Crystal	Space group	System	Theory	Result
NaReSiO6	P21/c	(010) surface	ML-DFT-r2SCAN	surface energy σ 0.31 J/m^2
Cd$_3$GeCl$_8$	R$\bar{3}$m, rhombohedral	-	ML-r2SCAN+rVV10	average electron effective mass 0.51 m_e